# Approximate values from a learned model for known or invented materials (not first-principles results)

Crystal & Space group & System & Theory & Remark & Result \\
\hline
BaMoO4(101) [I4_1/a]/ZnWO4(110) [P2/c] & - & - & ML-r2SCAN+rVV10 & this method failed a lab check & interface separation energy 0.76 J/m2 \\
Ga2Te3 (gallium sesquitelluride) & #9 & - & ML-DFT (r2SCAN) & - & r2SCAN high-frequency relative permittivity 9.7 \\
ScInCl6 & #5 & - & ML-r2SCAN+rVV10 & - & hole mass 2.59 mₑ \\
WRhSn & Imm2 & - & ML-DFT (r2SCAN) & - & modulus of rigidity 82 GPa \\
BaZr0.25Ge0.75O3/CaSnO3 heterojunction, coherently strained to (001)-oriented NdScO3 & - & - & an ML model of a dielectric-dependent hybrid + SOC & this method failed a lab check & conduction band offset E_c(second layer) − E_c(first layer) 0.35 eV \\
Mg7NiO8 & #123 & - & ML-r2SCAN+U & - & estimated bandgap energy 3.97 eV \\
Ba7CuAu4 & #8 & - & ML-DFT (r2SCAN) & - & estimated bandgap energy 0.00 eV \\
CsSbTeO6 & #38 & Te_Sb, in the growth that favours it most & ML-r2SCAN with HSE06 band edges & further charges may be stable & midgap formation energy -0.65 eV \\
PbPt on amorphous HfO2 with 2 O/nm² between them & - & - & ML-DFT (r2SCAN) & a learned potential made the glass; this method failed a lab check & effective metal work function 4.88 eV \\
TlAc(SeO3)2 & #148 & - & ML-hybrid DFT (HSE06) & - & estimated bandgap energy 4.86 eV \\
monolayer SnS contacted by NiAl(110) & - & - & ML-r2SCAN+rVV10 & - & ideal work of separation (unrelaxed) 1.08 J/m2 \\
a-Ge4P22Te15S59 (at.%) & - & - & ML-r2SCAN+rVV10 & a learned potential made the glass & tensile modulus 14.4 GPa \\
a-Al0.79Ta0.21O0.684N0.684 & - & - & ML-r2SCAN+rVV10 & a learned potential made the glass & tensile modulus 180 GPa \\
a-(SiO2)0.718(Ta2O5)0.282 & - & - & ML-r2SCAN with HSE06's shift & a learned potential made the glass; this method failed a lab check & estimated Tauc bandgap E_g 5.15 eV \\
TiC(100) [Fm-3m]/ZnIn2Te4(100) [I-4] interface & - & - & ML-r2SCAN+rVV10 with HSE06 band edges & this method failed a lab check & E_c − E_F at the interface 0.59 eV \\
ScAl3Ni15Sn(100) slab & #123 & - & ML-DFT (PBEsol) & - & work function 4.52 eV \\
In4Fe2Si2Se3S9 & #115 & - & ML-r2SCAN and r2SCAN+rVV10 & - & optical dielectric constant 6.29 \\
Pt with Mg in solid solution (550 K) & - & - & ML-DFT (r2SCAN) & - & ΔG_seg at grain boundaries 0.02 eV \\
CrAg3PdSe2F7 & #4 & - & ML-hybrid DFT (HSE06) & - & estimated bandgap energy 1.65 eV \\
Mn4AlSnBi3 & #8 & - & ML-DFT (r2SCAN) & - & bulk modulus K 43.6 GPa \\
Na2Sr6Cr2ON8 & #2 & - & ML-DFT (r2SCAN) & without LO-TO splitting & highest phonon wavenumber at q = 0 (without LO–TO splitting) 864 cm^-1 \\
BaRh6Ga12 & #166 & - & ML-DFT (PBEsol) & - & electrical resistivity at 300 K 54 μΩ·cm \\
Si0.8125Ge0.1875/Si0.84375Ge0.15625 heterojunction, coherently strained to (001)-oriented AlAs0.9375Sb0.0625 & - & - & ML-HSE06 + SOC & this method failed a lab check & conduction band offset E_c(second layer) − E_c(first layer) -0.02 eV \\
MgAs2F12 & #2 & magnesium diffusing interstitially, ion charge: 2, path: the easiest & ML-HSE06 on a learned potential's paths & - & E_m 1.49 eV \\
KSi & I41/acd & - & ML-DFT (r2SCAN) & - & r2SCAN high-frequency relative permittivity 6.27 \\
Sr15MgIr2O12(100) slab & #24 & - & ML-r2SCAN+rVV10 & - & work function 2.41 eV \\
Os3Au2Sc4 & #63 & - & ML-DFT (r2SCAN) & - & E_f -0.62 eV/atom \\
amorphous Si73Al20Fe7 oxynitride with 31% N & - & - & ML-DFT (r2SCAN) & a learned potential made the glass & zero-frequency dielectric constant 6.50 \\
MgHg4Te5 & #82 & - & ML-r2SCAN0 & - & E_f -0.43 eV/atom \\
Pd(111) on SiC(110) (zinc blende structure) & - & - & ML-r2SCAN+rVV10 with HSE06 band edges & - & E_c − E_F at the interface 0.89 eV \\
LiLuIrB6(2-1-16) slab & #143 & - & ML-DFT (r2SCAN) & - & surface formation energy 2.04 J/m2 \\
Sc2MnIr3 & #194 & - & ML-DFT (r2SCAN) & - & bulk modulus K 191 GPa \\